Machine-learning estimates, not calculations

| Crystal | Functional | Remark | Work of separation [J/m²] |
|---|---|---|---|
| cubic antiperovskite potassium auride oxide (110)/silicon carbide (110) [F-43m] interface | ML-estimated r2SCAN+rVV10 | - | 1.83 |
| cubic aluminum arsenide (110)/tetragonal lanthanum oxyfluoride (100) interface | ML-estimated r2SCAN+rVV10 | - | 1.85 |
| B2 LiTl(110)/L12 ScRh3(111) interface | ML-estimated r2SCAN+rVV10 | - | 2.5 |
| C2/c Pd5B2(100) on Fm-3m ZrC(100) | ML-estimated r2SCAN+rVV10 | - | 2.52 |
| α-Al(100)/cubic mercuric fluoride (110) interface | ML-estimated r2SCAN+rVV10 | this method failed a lab check: work of separation | 3.74 |
| R-3m PdCoO2(0001) on Fm-3m ScS(100) | ML-estimated r2SCAN+rVV10 | - | 4.5 |
| NaCl-type thorium monophosphide (100)/tetragonal CoGa3(001) interface | ML-estimated r2SCAN+rVV10 | - | 2.1 |
| I-4 ZnAl2Te4(100) on P4/nmm BaZrN2(001) | ML-estimated r2SCAN+rVV10 | - | 0.46 |
| tetragonal dimolybdenum boride (001)/tetragonal Zr5Te4(100) interface | ML-estimated r2SCAN+rVV10 | - | 2.11 |
| hexagonal molybdenum phosphide (10-10)/orthorhombic diniobium carbide (100) interface | ML-estimated r2SCAN+rVV10 | - | 3.82 |
| orthorhombic trinickel boride (010)/hexagonal tungsten mononitride (10-10) interface | ML-estimated r2SCAN+rVV10 | - | 2.93 |
| hexagonal carbon(0001)/face-centered cubic lead(111) interface | ML-estimated r2SCAN+rVV10 | - | 0.26 |
| Pnma PdSi(101) on P63/mmc Li3As(10-11) | ML-estimated r2SCAN+rVV10 | this method failed a lab check: work of separation | 1.24 |
| body-centered cubic vanadium(111)/cubic argon(111) interface | ML-estimated r2SCAN+rVV10 | this method failed a lab check: work of separation | 0.13 |
| fcc copper(100)/polar orthorhombic zirconia(210) interface | ML-estimated r2SCAN+rVV10 | this method failed a lab check: work of separation | 1.2 |
| cubic V3Sn(100)/ε-Cu15Si4(100) interface | ML-estimated r2SCAN+rVV10 | - | 3.37 |
| Pm-3m VTc(110) on Fd-3m La2Sn2O7(100) | ML-estimated r2SCAN+rVV10 | this method failed a lab check: work of separation | 1.91 |
| cubic LaMg2(100)/orthorhombic SrSn(001) interface | ML-estimated r2SCAN+rVV10 | - | 1.29 |
| cubic vanadium nitride (100)/tetragonal titanium aluminide (110) interface | ML-estimated r2SCAN+rVV10 | - | 3.14 |
| orthorhombic Nb3B4(001)/CrB-type tantalum monoboride (001) interface | ML-estimated r2SCAN+rVV10 | - | 5 |
| tetragonal CoGa3(001)/tetragonal strontium orthotitanate (001) interface | ML-estimated r2SCAN+rVV10 | this method failed a lab check: work of separation | 0.97 |
| hexagonal niobium nitride (10-11)/hexagonal BaAg5(0001) interface | ML-estimated r2SCAN+rVV10 | - | 2.33 |
| Fdd2 Ba3P4(110) on I-42d AgAlSe2(101) | ML-estimated r2SCAN+rVV10 | - | 0.87 |
| cubic AuZn(111)/rhombohedral HgIn(10-14) interface | ML-estimated r2SCAN+rVV10 | - | 1.72 |